Formula; Functional; Interface energy [J/m²]
AlAs(110) contacted by Cu2Sb; ML-r²SCAN; 0.8
GaN(10-10) contacted by Hf3Si2; ML-r²SCAN; 0.6
AlN(0001) contacted by LaRh3; ML-r²SCAN; 1.5
c-BN(110) contacted by Re3B; ML-r²SCAN; 4.5
diamond(001) contacted by ZrMo2; ML-r²SCAN; 3.4
GaAs(001) contacted by Ta; ML-r²SCAN; 0.4
LaNi3 on CdZnTe2(001); ML-r²SCAN; -0.9
InAs(001) contacted by TiCu2Al; ML-r²SCAN; 0.8
diamond(111) contacted by CrB; ML-r²SCAN; 4.3
β-Ga2O3(100) contacted by Sc3CoC4; ML-r²SCAN; -3.6
TaB2 on 6H-SiC(000-1); ML-r²SCAN; 1.3
AlN(0001) contacted by MgGa2; ML-r²SCAN; 1.5
diamond(001) contacted by TiFe; ML-r²SCAN; 3.2
diamond(111) contacted by Au2Ga; ML-r²SCAN; 3.3
Ca5Ge3 on 6H-SiC(0001); ML-r²SCAN; 1.6
Cd2SeTe(110) contacted by Zr3In; ML-r²SCAN; -0.1
GaP(110) contacted by TaB2; ML-r²SCAN; 1.1
α-Ga2O3(0001) contacted by TaN; ML-r²SCAN; -2.7
Ge(110) contacted by ScGa; ML-r²SCAN; -0.4
Co2Si on Si(111), with segregated C; ML-r²SCAN; 0.7
Si(111) contacted by LaRh2, with interfacial In; ML-r²SCAN; -0.8
Hf3Si2 on CdSe(0001); ML-r²SCAN; 0.0
AlAs(110) contacted by TiCu; ML-r²SCAN; 0.3
Si(001) contacted by TiCu2Al, with interfacial Sn; ML-r²SCAN; 1.0
ZnTe(110) contacted by LaIr2; ML-r²SCAN; 0.1
c-BN(001) contacted by MoP; ML-r²SCAN; 4.7
Co on Ga2AsSb(001); ML-r²SCAN; 1.7
GaN(0001) contacted by NbGa3; ML-r²SCAN; 1.2
AlGaAs2(110) contacted by Nb2Se3; ML-r²SCAN; 0.8
AlAs(110) contacted by ScSi; ML-r²SCAN; 0.1
AlGaN2(0001) contacted by TiB; ML-r²SCAN; -0.3
Ga2AsSb(001) contacted by Nb3In; ML-r²SCAN; 0.4